Estimated by a model fitted to DFT

α-Al2O3 in R-3c, C_Al substitution paired with a Sc_Al substitution
functional: ML-HSE06
remark: shallow levels aren't counted
E(-3/-4) − E_VBM: 6.72 eV

wurtzite GaN in P63mc, complex of Te substituting for N and a vacant Ga site
functional: surrogate HSE06
remark: shallow levels aren't counted
ε(0/-1) measured down from the conduction band edge: 1.01 eV

monoclinic ZrO2, phosphorus on the zirconium site next to a Fe_i interstitial
functional: ML-HSE06
binding energy evaluated at the conduction band's bottom: 1.35 eV

monoclinic HfO2, Lu substituting for Hf next to Fe occupying one Hf site
functional: surrogate HSE06
E_B (neutral): 0.68 eV

Y2O3, P substituting O and migrating via a O vacancy, q = +1, bixbyite
functional: ML-estimated HSE06
migration energy: 2.16 eV

silicon (Si), defect pair of substitutional Be and an interstitial vanadium atom
functional: ML-estimated HSE06 hybrid DFT
Eb (energy cost of separating the pair) for Be_Si^2- + vanadium_i^2+ + h⁺ -> (Be_Si-vanadium_i)^+: 2.18 eV

hexagonal La2O3, F substituting for O paired with a Sr atom occupying a La site
functional: ML-HSE06
remark: shallow levels aren't counted
0/-2 level, VBM-referenced: 5.11 eV

rutile SnO2, Be substituting for Sn immediately neighbouring Ga occupying one Sn site
functional: ML-estimated HSE06
remark: shallow levels aren't counted
thermodynamic charge transition level (+1/0) from the valence band: 0.54 eV

4H-SiC in P63mc, La on Si's site next to Si on C's site
functional: ML-estimated HSE06
binding energy (positive if they attract) (between neutral defects): 0.54 eV

zinc-blende ZnS, complex of P replacing a S atom and a Re_Zn substitution
functional: surrogate HSE06
energy gain upon P_S(0) + Re_Zn(+1) → P_S–Re_Zn(+1): 1.4 eV

wurtzite BeO, lithium in place of one beryllium atom next to zinc on the beryllium site
functional: ML-estimated HSE06
binding energy of the pair in charge state 0: 0.82 eV

In2O3, Pd in interstitial configuration, q = +1, bixbyite
functional: ML-HSE06
diffusion barrier: 0.69 eV

h-BN in P63/mmc, first-neighbour pair formed by the F interstitial and a single C atom replacing N
functional: ML-HSE06
remark: shallow levels aren't counted
thermodynamic +1/0 level above the valence band: 0.78 eV

C in Fd-3m, interstitial B atom [-2], diamond-cubic
functional: ML-estimated r2SCAN
kinetic barrier to long-range diffusion: 2.92 eV

Ge, Co in interstitial configuration with charge +2, diamond-cubic
functional: ML-estimated r2SCAN
hopping barrier for long-range diffusion: 0.39 eV

beta-Si3N4, one Zr atom in place of a host Si atom immediately neighbouring P on the Si sublattice
functional: estimated HSE06
remark: shallow levels aren't counted
E(-1/-2) − E_VBM: 4.73 eV

monoclinic Ga2O3, complex of substitutional Mo on the Ga site and one Be atom in an interstitial position at nearest-neighbour separation
functional: surrogate HSE06
remark: shallow levels aren't counted
+2/0 charge-state transition energy above the VBM: 3.96 eV

InGaZnO4 in P2/m, first-neighbour pair formed by one Be atom in an interstitial position and the Na interstitial, an ordered alloy
functional: ML-HSE06
stabilization energy of the pair in Be_i(+2) + Na_i(+1) → Be_i–Na_i(+3): -0.54 eV

wurtzite ZnO, nearest-neighbour configuration of the F interstitial and substitutional Ag on the Zn site
functional: ML-estimated HSE06
remark: shallow levels aren't counted
transition level below conduction band (0/-1): 1.73 eV

α-quartz SiO2, Ba at a site normally held by Si adjacent to interstitial Cu
functional: surrogate HSE06
fixed-charge binding energy for Ba_Si(-2) + Cu_i(+1) → Ba_Si–Cu_i(-1): 3 eV

SiGe in F-43m, migration of interstitial Ni, ordered zinc-blende, charge +2
functional: ML-estimated r2SCAN
migration enthalpy: 0.68 eV

zinc-blende InP in F-43m, P vacancy beside a W_In substitution
functional: ML-estimated HSE06
remark: shallow levels aren't counted
position of the +2/+1 level above the VBM: 0.79 eV

wurtzite AlN, Al monovacancy paired with one Li atom in place of a host Al atom at nearest-neighbour distance
functional: estimated HSE06
complex binding energy with E_F at mid-gap: -0.95 eV

orthorhombic Si2N2O, substitutional boron on the silicon sublattice paired with a lithium interstitial
functional: estimated HSE06
remark: shallow levels aren't counted
energy of the +1/0 transition above the valence band top: 0.34 eV

cubic GaP, Y on Ga's site next to a vacancy of Ga
functional: ML-estimated HSE06
binding energy (attraction positive) for Y_Ga(0) + v_Ga(0) → Y_Ga–v_Ga(0): 0.43 eV

rhombohedral LaAlO3 in R-3c, 1NN complex of substitutional Ta on the Al site with Hf on the La sublattice
functional: ML-estimated HSE06
binding energy (positive if they attract) (Hf_La(+1) + Ta_Al(+1) → Hf_La–Ta_Al(+2)): 0.13 eV